BaGdLuRuO6 (Pc, no. 7)
functional: ML-r²SCAN
bulk modulus: 154 GPa

Zr2Sb2Se7 (C2/m)
functional: ML-r²SCAN
formation energy: -0.94 eV/atom